Surrogate-model predictions

crystal & system & theory & remark & result \\
\hline
bulk 2H-WSe2 & Ti on W's site next to interstitial F & estimated HSE06 & shallow levels aren't counted & transition level for -1/-2 relative to the VBM 0.69 eV \\
litharge-type SnO & Cu at a Sn site next to substitutional S on the O sublattice & estimated HSE06 & - & defect-pair binding energy for Cu_Sn(-1) + S_O(0) → Cu_Sn–S_O(-1) 0.38 eV \\
β-Ga2O3 & Sr at a site normally held by Ga in the first coordination shell of Ni on the Ga sublattice & estimated HSE06 & shallow levels aren't counted & transition level above valence band (0/-1) 1.56 eV \\
hafnon, HfSiO4 & Sc at a Hf site beside substitutional Re on the Si sublattice & ML-HSE06 & shallow levels aren't counted & transition level above valence band (-1/-2) 5.85 eV \\